Approximate values from a learned model for materials that may not exist (not simulated directly):

ML-r2SCAN with HSE06's shift run on amorphous SiO2-B2O3-Al2O3 (molar ratio 67.5:21.9:10.6) (remark: a learned potential made the glass; this method failed a lab check) finished: predicted E_Tauc = 7.48 eV
ML-r²SCAN run on Ga3Pd (111) surface (Fm-3m) finished: surface energy = 0.60 J/m2
ML-r²SCAN run on ScInPd6 (P4/mmm) finished: modulus of rigidity = 47.9 GPa
ML-r²SCAN run on Cd4TlO5 (I4/m) (remark: without LO-TO splitting) finished: top zone-centre optical mode = 397 cm-1
ML-r2SCAN+rVV10 with HSE06 band edges run on LiRhO2 (10-14) grown on trigonal SiO2 (01-11) finished: valence band offset ΔEv (positive if lower in SiO2) = 2.88 eV
ML-GGA-PBEsol run on In5Ba2Ge3 (P-4m2) finished: E_f = -0.37 eV/atom
ML-r2SCAN+rVV10 run on MnPSe3 (P-31m) finished: modulus of rigidity = 16.6 GPa
ML-r2SCAN+rVV10 run on monolayer InSe contacted by Pd (100) finished: unrelaxed work of separation W_sep = 1.38 J/m2
ML-r2SCAN with HSE06 band edges run on Ga2BaGe2O8 (P21/c), antimony-on-germanium substitution (remark: further charges may be stable) finished: trap level Et − Ev (-/0) = 3.82 eV
ML-r2SCAN+rVV10 run on AlZrSb2 (Amm2), paired Sb-on-Zr and Zr-on-Sb antisites, charge: 0 finished: swap energy ΔE_swap for two nearby atoms = 2.86 eV
ML-r²SCAN run on orthorhombic Mo3Al2O12 finished: me* = 8.9 m_0
ML-RPBE run on BaPdAu (P-6m2), (0001) surface finished: RPBE adsorption energy of CO = -0.75 eV
an ML model of a dielectric-dependent hybrid + spin-orbit coupling run on junction between CaSnO3 and BaxPb1−xTiO3 (x = 0.5), pseudomorphic on YInO3(001) (remark: this method failed a lab check) finished: valence band offset ΔEv (positive if lower in Ba0.5Pb0.5TiO3) = -1.65 eV
ML-r2SCAN with HSE06 band edges run on Ge5Si11 (P1), As on Ge's site (remark: further charges may be stable) finished: trap level Et − Ev (0/+) = 1.03 eV
ML-r²SCAN run on Zn2Pt4Sr3 (C2/m) finished: bulk modulus B = 75 GPa
ML-r2SCAN, quasi-harmonic to first order run on CaPt2O (R-3m) finished: mean linear thermal expansion coefficient at 300 K from r2SCAN = 10.7 ppm/K
ML-r²SCAN run on LaRhPtSn2 (P4/nmm) finished: modulus of rigidity = 38.2 GPa
ML-r²SCAN run on Ho4Si2O7Se3 (I41/amd) finished: me* = 1.85 m_0
ML-r2SCAN+rVV10 run on ScCdKTe3 (Cmcm) finished: E_f = -1.13 eV/atom
ML-r²SCAN run on InSc3O (Imma) finished: E_f = -1.58 eV/atom
ML-HSE06 + spin-orbit coupling run on AlAs0.5625Sb0.4375/In0.125Al0.75Ga0.125As0.125Sb0.875 on InP(001) (remark: this method failed a lab check) finished: valence band offset ΔEv (positive if lower in In0.125Al0.75Ga0.125As0.125Sb0.875) = -0.60 eV
ML-HSE06 + spin-orbit coupling run on junction between Al0.3125Ga0.6875P0.8125Sb0.1875 and AlAs1−xSbx (x = 0.1875), pseudomorphic on InP(001) (remark: this method failed a lab check) finished: valence band offset ΔEv (positive if lower in AlAs0.8125Sb0.1875) = 0.26 eV
ML-r²SCAN run on Zn2Pt3Sc (P-3m1) finished: predicted energy band gap = 0.00 eV
ML-r²SCAN run on Ti3Al on amorphous HfO2 with 2 O/nm² between them (remark: a learned potential made the glass) finished: unrelaxed work of separation = 3.78 J/m2